| compound | symmetry | case | functional | remark | result |
|---|---|---|---|---|---|
| CaY4Bi2C3 | R-3m, rhombohedral | - | ML-r2SCAN | - | mean linear thermal expansion at 300 K 10.3 ppm/K |
| Te-Sn-Se-Al glass (28 at.% Sn, 23 at.% Se and 19 at.% Al, balance Te) | - | - | ML-r2SCAN with HSE06's shift | a learned potential made the glass; this method failed a lab check | estimated Tauc gap 0.96 eV |
| glassy Mg-W-La (20 at.% W and 11 at.% La, balance Mg) | - | - | ML-r2SCAN | a learned potential made the glass | density 4.79 g/cm³ |
| Rb2GeSe3(31-2) surface | C2/m, monoclinic | - | ML-r2SCAN+rVV10 | - | surface energy 0.25 J/m² |
| amorphous La58Ti24Si18 oxide | - | - | ML-r2SCAN | a learned potential made the glass | estimated gap with tail states 3.72 eV |
| VPtC | P42/mmc, tetragonal | - | ML-r2SCAN | - | bulk modulus 266 GPa |
| ZrSnGeO6 | Pca21, orthorhombic | temp. 300 K | ML-r2SCAN+U | - | isotopically pure lattice thermal conductivity 10.4 W/(m K) |
| InBN2 | Pna21, orthorhombic | - | ML-r2SCAN | - | formation energy -0.47 eV per atom |
| magnesium selenide | Cm, monoclinic | - | ML-r2SCAN | - | bulk modulus 46.5 GPa |
| K7AmAl2Br7Cl8 | Cm | - | ML-r2SCAN and r2SCAN+rVV10 | - | static dielectric constant 5.90 |
| Ta host with Na solute at T = 800 K | - | - | ML-r2SCAN | - | free energy of segregation to grain boundaries -1.00 eV |
| Sc2Hg2Ga3 | Cmcm, orthorhombic | - | ML-r2SCAN | - | plasma frequency 3.27 eV |